The numbers that follow are not calculations or measurements: all are machine-learned estimates of what the specified method would give. Some random noise has been added.

For Be on the Si sublattice at an interface site in the Pt (fcc)/Si(110) stack (remark: an idealized interface), the ML-predicted r2SCAN dopant segregation energy (positive if the dopant prefers the semiconductor interior to every interface site) is -2.6 eV.
For the bulk-to-interface segregation energy for a substitutional Be atom placed at the Hf5Si3 (Mn5Si3 type)-on-Si(111) interface (remark: an idealized interface), the ML-predicted r2SCAN value is -1.4 eV.
We report the ML-predicted r2SCAN interface segregation energy (referenced to the dopant inside the semiconductor, negative if the best interface site attracts it) for substitutional Te at the interface that Si(001) forms with Hf3Si2 (remark: an idealized interface) as about -1.70 eV.
The entry for Bi occupying one Ge site at the amorphous HfO2/Ge(001) interface (remark: an idealized interface; a learned potential made the glass) records the ML-predicted r2SCAN interface segregation energy as -0.64 eV.
ML-predicted r2SCAN segregation energy (dopant energy at the best interface site minus that inside the semiconductor) for an interstitial Cr atom at the buried interface of amorphous Si0.9Ge0.1O2-covered Si(001) (remark: an idealized interface; a learned potential made the glass): 0.0 eV.
The predicted segregation energy (final minus initial energy as the dopant leaves the semiconductor interior for the best interface site) for the Nb_i defect at the Si(110) face beneath a layer of YCu5 (remark: an idealized interface), using ML-predicted r2SCAN, is -1.8 eV.
This section concerns P occupying one Ge site placed at the Sb (arsenic type)-on-Ge(001) interface (remark: an idealized interface), whose segregation energy per atom (most stable interface position minus a position inside the semiconductor) in ML-predicted r2SCAN is -0.9 eV.
The ML-predicted r2SCAN number for the interface segregation energy of Sb occupying one Si site at the interface that Si(110) forms with TiN (remark: an idealized interface) is -1.6 eV.
As for an interface between Ir and Si(001) containing substitutional Sn (remark: an idealized interface), the segregation energy with ML-predicted r2SCAN comes out at about -1.01 eV.
Based on ML-predicted r2SCAN, the dopant segregation energy (positive if the dopant prefers the semiconductor interior to every interface site) for Li on Si(001) with Zn at a site normally held by Si at the interface (remark: an idealized interface) is estimated at -2.2 eV.
Modelling an interface between Zn and Si(111) containing an extra Ti atom between lattice sites (remark: an idealized interface) with ML-predicted r2SCAN, one finds that the interfacial segregation energy (energy at the preferred interface site, taking the semiconductor interior as zero) is -1.7 eV.
For the Hf3Ge2/Si(001) interface with interstitial H (remark: an idealized interface), ML-predicted r2SCAN gives the solute segregation energy (energy with the dopant at its preferred interface site less that with it in the semiconductor) as about -1.0 eV.
In the ML-predicted r2SCAN description of a substitutional Se atom placed at the Y3Si5-on-Ge(001) interface (remark: an idealized interface), the dopant segregation energy (positive if the dopant prefers the semiconductor interior to every interface site) is -3.6 eV.
If ML-predicted r2SCAN is used for a single B atom replacing Si at the interface that Si(111) forms with Ga (remark: an idealized interface), the resulting interface segregation energy (lowest-energy interface site minus semiconductor bulk site) is about -0.8 eV.
The table lists the ML-predicted r2SCAN minimum segregation energy (interface minus semiconductor interior, at the most favourable site) for an interstitial Cr atom at the buried interface of Cu-covered Si(001) (remark: an idealized interface) as -1.2 eV.
